Learned estimates of DFT results for materials that may not exist (not first-principles results):

1. orthorhombic Ge4SiO4TeSe5 (C222_1), selenium interstitial, in the growth that favours it most: ML-r2SCAN with HSE06 band edges (remark: further charges may be stable) midgap formation energy 1.1 eV
2. AlN (F-43m), interstitial N, in the growth that favours it most: ML-r2SCAN with HSE06 band edges (remark: further charges may be stable) midgap formation energy 5.9 eV
3. rhombohedral ScGaS2 (R-3m), hydrogen at an interstitial site: an ML model of the study of a defect (r2SCAN, against HSE06's band edges) (remark: further charges may be stable) defect formation enthalpy at mid-gap EF under the growth conditions most favourable to the defect 1.6 eV
4. ScSe2 (C2/m), Bi on Se's site, in the growth that favours it most: ML-r2SCAN with HSE06 band edges (remark: further charges may be stable) midgap formation energy 2.3 eV
5. cubic BaO (Fm-3m), yttrium replacing barium, in the growth that favours it most: ML-r2SCAN with HSE06 band edges (remark: further charges may be stable) midgap formation energy -1.5 eV
6. SrMoO4 (P21/c), Ca on Sr's site, in the growth that favours it most: ML-r2SCAN with HSE06 band edges (remark: further charges may be stable) midgap formation energy 0.4 eV
7. cubic Ho3Au3Sb4 (I-43d), missing gold atom, in the growth that favours it most: ML-r2SCAN with HSE06 band edges (remark: further charges may be stable) midgap formation energy 0.5 eV
8. trigonal Ge2As2Se5 (P-3m1), lithium at an interstitial site: an ML model of the study of a defect (r2SCAN+rVV10, against HSE06's band edges) (remark: further charges may be stable) defect formation enthalpy at mid-gap EF under the growth conditions most favourable to the defect 0.7 eV
9. tetragonal PbB2Se4 (I422), lead on the selenium site, in the growth that favours it most: ML-r2SCAN with HSE06 band edges (remark: further charges may be stable) midgap formation energy 2.8 eV
10. monoclinic BaSe2 (C2/c), arsenic replacing selenium, in the growth that favours it most: ML-r2SCAN+rVV10 with HSE06 band edges (remark: further charges may be stable) midgap formation energy 1.7 eV
11. BaSrGeSe4 (P21/m), Ge vacancy, in the growth that favours it most: ML-r2SCAN+rVV10 with HSE06 band edges (remark: further charges may be stable) midgap formation energy 1.6 eV
12. cubic Mg6ZrS8 (Fm-3m), phosphorus replacing magnesium, in the growth that favours it most: ML-r2SCAN with HSE06 band edges (remark: further charges may be stable) midgap formation energy 1.0 eV
13. Zr24IrO47 (P1), interstitial O, in the growth that favours it most: ML-r2SCAN with HSE06 band edges (remark: further charges may be stable) midgap formation energy 1.0 eV
14. rhombohedral ScSrSe3 (R-3), arsenic replacing selenium, in the growth that favours it most: ML-r2SCAN+rVV10 with HSE06 band edges (remark: further charges may be stable) midgap formation energy 1.8 eV
15. tetragonal ordered Mg0.25Hg0.25Zn0.5Se (I-42m), silver replacing mercury, in the growth that favours it most: ML-r2SCAN+rVV10 with HSE06 band edges (remark: further charges may be stable) midgap formation energy 0.4 eV
16. InGa2Se3 (C2/m), interstitial H, in the growth that favours it most: ML-r2SCAN+rVV10 with HSE06 band edges (remark: further charges may be stable) midgap formation energy 1.6 eV
17. trigonal LiBaAsSe3 (P-3), barium on the arsenic site, in the growth that favours it most: ML-r2SCAN with HSE06 band edges (remark: further charges may be stable) midgap formation energy 1.7 eV
18. orthorhombic Ca7Ti2SbSe2ClO10 (Cmcm), antimony on the calcium site, in the growth that favours it most: ML-r2SCAN with HSE06 band edges (remark: further charges may be stable) midgap formation energy 1.4 eV
19. tetragonal ordered BeSn0.5Si0.5As2 (I-4), zinc replacing silicon: an ML model of the study of a defect (r2SCAN, against HSE06's band edges) (remark: further charges may be stable) defect formation enthalpy at mid-gap EF under the growth conditions most favourable to the defect 0.3 eV
20. tetragonal LiAlSnS4 (I-4), missing sulfur atom, in the growth that favours it most: ML-r2SCAN+rVV10 with HSE06 band edges (remark: further charges may be stable) midgap formation energy 1.5 eV
21. CdSiAs2 (I-42d), B on Si's site, in the growth that favours it most: ML-r2SCAN with HSE06 band edges (remark: further charges may be stable) midgap formation energy 1.1 eV
22. CaPdP2O7 (Imma), La on Ca's site, in the growth that favours it most: ML-r2SCAN with HSE06 band edges (remark: further charges may be stable) midgap formation energy 1.0 eV
23. triclinic ordered Hf0.75Zr0.25O2 (P-1), nitrogen replacing oxygen, in the growth that favours it most: ML-r2SCAN with HSE06 band edges (remark: further charges may be stable) midgap formation energy 1.2 eV
24. Mg7Ge3Te14 (P31), Te vacancy, in the growth that favours it most: ML-r2SCAN with HSE06 band edges (remark: further charges may be stable) midgap formation energy 1.2 eV